Estimated by a model fitted to DFT

ML-estimated r2SCAN+rVV10 run on tetragonal SrWO4(001) with an orthorhombic La2TiO5(001) overlayer finished: work of separation = 1.16 J/m²
ML-estimated r2SCAN+rVV10 run on orthorhombic perovskite BaPbO3(110) with a hexagonal Ti2AlC(0001) overlayer (remark: this method failed a lab check: work of separation) finished: work of separation = 4.74 J/m²
ML-estimated r2SCAN+rVV10 run on Pnma SrCaSn(100) on Pnma Sr2Si(100) finished: work of separation = 1.47 J/m²
ML-estimated r2SCAN+rVV10 run on cuprite Cu2O(111) with a cubic CoGa(111) overlayer (remark: this method failed a lab check: work of separation) finished: work of separation = 2.46 J/m²
ML-estimated r2SCAN+rVV10 run on Pm-3m MgAg(111) on P63mc PbI2(0001) [4H polytype] (remark: this method failed a lab check: work of separation) finished: work of separation = 0.32 J/m²
ML-estimated r2SCAN+rVV10 run on cubic Si(100) with a cubic MgAu(111) overlayer (remark: this method failed a lab check: work of separation) finished: work of separation = 2.21 J/m²
ML-estimated r2SCAN+rVV10 run on cubic KCl(100) with a tetragonal Rb2HgO2(001) overlayer finished: work of separation = 0.16 J/m²
ML-estimated r2SCAN+rVV10 run on orthorhombic MoO3(100) with a fluorite-type DyH2(111) overlayer (remark: this method failed a lab check: work of separation) finished: work of separation = 2.4 J/m²
ML-estimated r2SCAN+rVV10 run on CaCu5-type ThIr5(11-21) with a hexagonal ZrNi3(10-10) overlayer finished: work of separation = 4.58 J/m²
ML-estimated r2SCAN+rVV10 run on cubic FeSi(110) with a monoclinic HfS3(001) overlayer finished: work of separation = 1 J/m²
ML-estimated r2SCAN+rVV10 run on Pmc21 AlInN2(100) [wurtzite (11-20)] on R-3c LaAlO3(10-14) finished: work of separation = 2.29 J/m²
ML-estimated r2SCAN+rVV10 run on trigonal HfS2(0001) with a hexagonal YCu5(10-10) overlayer (remark: this method failed a lab check: work of separation) finished: work of separation = 1.5 J/m²
ML-estimated r2SCAN+rVV10 run on β-Co(100) with an orthorhombic PtGe(001) overlayer finished: work of separation = 3.02 J/m²
ML-estimated r2SCAN+rVV10 run on Fd-3m YNi2(100) on Fm-3m SrSe(100) (remark: this method failed a lab check: work of separation) finished: work of separation = 1.01 J/m²
ML-estimated r2SCAN+rVV10 run on mullite-type Bi2Al4O9(001) with a tetragonal Si3Ge(110) [diamond structure (100)] overlayer finished: work of separation = 1.98 J/m²
ML-estimated r2SCAN+rVV10 run on B2 NdHg(110) with a hexagonal Nb4AlC3(0001) overlayer finished: work of separation = 2.75 J/m²
ML-estimated r2SCAN+rVV10 run on Fm-3m Co2FeSi(100) on Fm-3m Au(111) finished: work of separation = 2.81 J/m²
ML-estimated r2SCAN+rVV10 run on tetragonal MnO2(110) with a Mn5Si3-type Y5Si3(10-10) overlayer (remark: this method failed a lab check: work of separation) finished: work of separation = 3.82 J/m²
ML-estimated r2SCAN+rVV10 run on orthorhombic Bi2TeO6(010) with a monoclinic MgWO4(110) overlayer finished: work of separation = 1.22 J/m²
ML-estimated r2SCAN+rVV10 run on trigonal CuScS2(11-20) with a cubic CeO2(111) overlayer finished: work of separation = 1.07 J/m²
ML-estimated r2SCAN+rVV10 run on palmierite-type Sr3V2O8(0001) with a D019 Ti3Al(0001) overlayer (remark: this method failed a lab check: work of separation) finished: work of separation = 1.43 J/m²
ML-estimated r2SCAN+rVV10 run on cubic CaS(100) with a tetragonal Ti5Te4(110) overlayer (remark: this method failed a lab check: work of separation) finished: work of separation = 0.37 J/m²
ML-estimated r2SCAN+rVV10 run on B3 BeTe(110) with a cubic LaS(100) overlayer (remark: this method failed a lab check: work of separation) finished: work of separation = 0.63 J/m²
ML-estimated r2SCAN+rVV10 run on cubic Ir(110) with a monoclinic Pt5Se4(001) overlayer finished: work of separation = 2.81 J/m²